Machine-learning estimates, not calculations

At the surrogate HSE06 level, substitutional sulfur paired with potassium in an interstitial position in c-Si shows a binding energy of the complex (neutral pair from neutral constituents, energy cost of separating the pair) of 0.8 eV.
At the ML-HSE06 level, oxygen-site iodine paired with zirconium-site indium in monoclinic ZrO2 (P21/c) shows a binding energy of the complex (Fermi energy at the conduction band edge, energy cost of separating the pair) of 0.67 eV.
According to surrogate HSE06, zinc-site silver paired with zinc-site cadmium in zincblende ZnS (F-43m) has a binding energy of the complex (Ag_Zn′ + Cd_Zn× ⇌ (Ag_Zn–Cd_Zn)′, energy cost of separating the pair) of 0.05 eV.
According to ML-predicted HSE06, aluminum-site germanium paired with aluminum-site antimony in α-Al2O3 (R-3c) has a binding energy of the complex (Fermi energy at the conduction band edge, energy cost of separating the pair) of -0.49 eV.
At the estimated HSE06 level, silicon-site tin paired with silicon-site zirconium in Si2N2O (Cmc21) shows a binding energy of the complex (Fermi energy at the conduction band edge, energy cost of separating the pair) of -1.02 eV.
According to ML-estimated HSE06, a hafnium monovacancy paired with lithium in an interstitial position in ordered Hf0.5Zr0.5O2 (Pc) (chemically ordered alloy) has a binding energy of the complex (V_Hf′′ + Li_i• ⇌ (V_Hf–Li_i)′, energy cost of separating the pair) of 2.33 eV.
At the surrogate HSE06 level, silicon-site indium paired with silicon-site tellurium in 4H-SiC (P63mc) shows a binding energy of the complex (In_Si′ + Te_Si•• ⇌ (In_Si–Te_Si)•, energy cost of separating the pair) of 0.81 eV.
At the ML-predicted HSE06 level, gallium-site lanthanum paired with phosphorus-site sulfur in cubic GaP shows a binding energy of the complex (Fermi energy at the valence band edge, energy cost of separating the pair) of 0.24 eV.
According to surrogate HSE06, aluminum-site iron paired with aluminum-site niobium in wurtzite AlN has a binding energy of the complex (Fe_Al′ + Nb_Al′ ⇌ (Fe_Al–Nb_Al)′′, energy cost of separating the pair) of 0.31 eV.
At the ML-predicted HSE06 level, Mg on Ga's site next to interstitial O in wurtzite GaN (P63mc) shows a binding energy of the complex (Mg_Ga× + O_i• ⇌ (Mg_Ga–O_i)•, energy cost of separating the pair) of 1.3 eV.
At the ML-HSE06 level, Mg on C's site next to interstitial Cl in C (Fd-3m) shows a binding energy of the complex (Fermi energy at mid-gap, energy cost of separating the pair) of 4.13 eV.
According to ML-HSE06, N on O's site next to Te on O's site in monoclinic HfO2 (P21/c) has a binding energy of the complex (neutral pair from neutral constituents, energy cost of separating the pair) of 1.14 eV.
At the estimated HSE06 level, silicon-site copper paired with hydrogen in an interstitial position in low quartz (SiO2) shows a binding energy of the complex (Fermi energy at the conduction band edge, energy cost of separating the pair) of -1 eV.
At the ML-HSE06 level, gallium-site tantalum paired with an arsenic monovacancy in zincblende GaAs (F-43m) shows a binding energy of the complex (Ta_Ga• + V_As′ ⇌ (Ta_Ga–V_As)×, energy cost of separating the pair) of 1.18 eV.
At the surrogate HSE06 level, gallium-site antimony paired with indium-site tin in ZnGaInO4 (P2/m) (chemically ordered alloy) shows a binding energy of the complex (neutral pair from neutral constituents, energy cost of separating the pair) of -0.61 eV.
According to surrogate HSE06, scandium-site arsenic paired with oxygen-site sulfur in bixbyite Sc2O3 has a binding energy of the complex (As_Sc•• + S_O•• ⇌ (As_Sc–S_O)••••, energy cost of separating the pair) of 0.11 eV.
At the ML-HSE06 level, indium-site beryllium paired with indium-site yttrium in ZB InP shows a binding energy of the complex (neutral pair from neutral constituents, energy cost of separating the pair) of 0.1 eV.
At the surrogate HSE06 level, an oxygen-on-strontium antisite paired with titanium-site yttrium in tetragonal TiSrO3 shows a binding energy of the complex (O_Sr′′′ + Y_Ti′ ⇌ (O_Sr–Y_Ti)′′′′, energy cost of separating the pair) of 0.54 eV.
At the ML-estimated HSE06 level, germanium-site magnesium paired with manganese in an interstitial position in α-quartz GeO2 shows a binding energy of the complex (Mg_Ge′ + Mn_i• ⇌ (Mg_Ge–Mn_i)×, energy cost of separating the pair) of 3.78 eV.
According to surrogate HSE06, copper-site beryllium paired with copper-site phosphorus in cuprite (Cu2O) has a binding energy of the complex (Fermi energy at mid-gap, energy cost of separating the pair) of 0.41 eV.
At the surrogate HSE06 level, germanium-site tin paired with oxygen in an interstitial position in zincblende Si0.5Ge0.5 (chemically ordered alloy) shows a binding energy of the complex (neutral pair from neutral constituents, energy cost of separating the pair) of 0.02 eV.
According to ML-HSE06, a gallium-on-oxygen antisite paired with a gallium monovacancy in beta-Ga2O3 (C2/m) has a binding energy of the complex (Fermi energy at mid-gap, energy cost of separating the pair) of 6.9 eV.
According to ML-predicted HSE06, tin-site calcium paired with tin-site niobium in rutile SnO2 (P42/mnm) has a binding energy of the complex (Ca_Sn× + Nb_Sn• ⇌ (Ca_Sn–Nb_Sn)•, energy cost of separating the pair) of 0.64 eV.
According to ML-estimated HSE06, beryllium-site antimony paired with an oxygen monovacancy in bromellite (BeO) has a binding energy of the complex (Sb_Be′ + V_O′′ ⇌ (Sb_Be–V_O)′′′, energy cost of separating the pair) of 4.51 eV.
According to surrogate HSE06, S on As's site next to Sn on Al's site in zinc-blende AlAs (F-43m) has a binding energy of the complex (neutral pair from neutral constituents, energy cost of separating the pair) of 0.57 eV.
According to ML-HSE06, tungsten-site hafnium paired with a sulfur-on-tungsten antisite in 2H-WS2 has a binding energy of the complex (Hf_W× + S_W× ⇌ (Hf_W–S_W)×, energy cost of separating the pair) of 0.57 eV.
According to ML-predicted HSE06, carbon in an interstitial position paired with potassium in an interstitial position in 2H-MoS2 (P63/mmc) has a binding energy of the complex (C_i• + K_i• ⇌ (C_i–K_i)••, energy cost of separating the pair) of -0.06 eV.
According to estimated HSE06, substitutional zinc paired with chlorine in an interstitial position in diamond-cubic Ge (Fd-3m) has a binding energy of the complex (Fermi energy at the conduction band edge, energy cost of separating the pair) of 0.92 eV.
At the surrogate HSE06 level, silicon-site niobium paired with oxygen in an interstitial position in beta-Si3N4 (P63/m) shows a binding energy of the complex (neutral pair from neutral constituents, energy cost of separating the pair) of 2.25 eV.
At the ML-HSE06 level, Ca on Mg's site next to Te on O's site in MgO (Fm-3m) shows a binding energy of the complex (Ca_Mg× + Te_O• ⇌ (Ca_Mg–Te_O)•, energy cost of separating the pair) of 0.24 eV.
At the surrogate HSE06 level, B on In's site next to interstitial vanadium (V, which isn't a vacancy) in bixbyite In2O3 (Ia-3) shows a binding energy of the complex (Fermi energy at mid-gap, energy cost of separating the pair) of 1.4 eV.
At the ML-estimated HSE06 level, beryllium in an interstitial position paired with copper in an interstitial position in zincblende CdTe shows a binding energy of the complex (Be_i•• + Cu_i• ⇌ (Be_i–Cu_i)•••, energy cost of separating the pair) of -0.53 eV.